Machine-learning estimates, not calculations

crystal; functional; remark; work of separation [J/m2]
R-3 ZnPdF6(0001) on P42/mbc SeO2(100); ML-r²SCAN+rVV10; -; 0.16
Imm2 Cu2GeTe3(121) on R3m MoS2(0001); ML-r²SCAN+rVV10; this method failed a lab check: work of separation; 0.21
Zr₅Te₄(100) on an aluminum arsenide (100) substrate; ML-r²SCAN+rVV10; this method failed a lab check: work of separation; 1.2
iron(110)/calcium tungstate (001); ML-r²SCAN+rVV10; this method failed a lab check: a work of adhesion's change between two substrates; 1.39
molybdenum diboride (101̄4) on a RuAl₂(001) substrate; ML-r²SCAN+rVV10; this method failed a lab check: work of separation; 3.12
P6/mmm ThIr5(0001) on Pnnm CuSe2(101); ML-r²SCAN+rVV10; -; 2.99
potassium oxide (111) on a sodium oxide (110) substrate; ML-r²SCAN+rVV10; -; 0.54
lanthanum dihydride (111) on a silver copper sulfide (100) substrate; ML-r²SCAN+rVV10; this method failed a lab check: work of separation; 1.59